1. stack of two NaW2O2Br6 monolayers: ML-r²SCAN+rVV10 (remark: this method failed a lab check) work of separation 0.24 J/m²
2. Rb6Ni5F16 (Cmce): ML-HSE06 hybrid DFT predicted band gap 6.0 eV
3. Tl2ZnSiSe4 (#121), (110) face: ML-r²SCAN+rVV10 surface energy 0.3 J/m2
4. P63mc AlN(0001)A on Cmc21 ZrGeTe4(010): ML-r²SCAN+rVV10 with HSE06 band edges valence offset (film less substrate) -2.8 eV
5. W74Cu18Hf8 glass (at.%): ML-r2SCAN meta-GGA (remark: a learned potential made the glass) formation energy 0.4 eV/atom
6. amorphous Zn70Si23La7 oxide: ML-r²SCAN+rVV10 (remark: a learned potential made the glass) density 4.8 g/cm³
7. NiFeScO4 (#74), 300 K: ML-r²SCAN+U isotopically pure lattice thermal conductivity 22 W/(m K)
8. SrPd4GeAs2 (#123): ML-r2SCAN meta-GGA plasma frequency 4.6 eV
9. NdMo2SbO9 (#15), (100) face: ML-r2SCAN meta-GGA (remark: 4f levels left out) ionization potential 7.5 eV
10. Ge15B4P8 (#116): ML-DFT (PBEsol) formation energy 0.0 eV/atom
11. Zn2Cu (Fddd): ML-r2SCAN meta-GGA resistivity at 300 K 5 μΩ cm
12. Sr4Nb2Ag2GeO12 (#39): ML-r2SCAN meta-GGA shear modulus 51 GPa
13. AlNi2Bi6BS14 (#14), S vacancy (V_S) diffusion, ion charge: -2, path: the easiest: ML-r²SCAN on a learned potential's paths migration barrier 1.0 eV
14. Ag2Al2SeS3 (#5), Se vacancy, under the most favorable growth conditions for the defect: ML-r²SCAN with HSE06 band edges (remark: further charges may be stable) formation energy with Fermi level in mid gap 2.3 eV
15. a-SiO2/a-HfO2 heterostructure with a ternary oxide interlayer of 50 cation% Nb and 50 cation% Tl: ML-r2SCAN meta-GGA (remark: a learned potential made the glass; this method failed a lab check; the HfO2 is largely crystalline) threshold shift -0.64 V
16. Rb3TlF4 (#221): ML-r2SCAN meta-GGA bulk modulus 31 GPa
17. ZrC on 4H-SiC(0001): ML-r²SCAN with HSE06 band edges (remark: this method failed a lab check) electron barrier 1.8 eV
18. NaC2H (#57), (210) face: ML-r2SCAN meta-GGA adsorption energy of H by r2SCAN 0.3 eV
19. amorphous Si0.56Ti0.44O1.825N0.117: ML-r2SCAN meta-GGA (remark: a learned potential made the glass) formation energy -2.8 eV/atom
20. Ca3Ni8ScO16 (Pm), (001) surface: ML-r2SCAN meta-GGA work function 5.0 eV
21. Fr2(OH)Br (#11), O vacancy: ML-r²SCAN with HSE06 band edges (remark: further charges may be stable) transition level above valence band (+1/0) 2.5 eV
22. film of SrCl2(110) on Si(110): ML-r²SCAN+rVV10 with HSE06 band edges valence offset (film less substrate) -3.8 eV
23. Cd6Bi2Te4S5 (#3): ML-HSE06 hybrid DFT formation energy -0.5 eV/atom
24. Y3Ge5Al6 (Pmmn): ML-r2SCAN meta-GGA predicted band gap 0.0 eV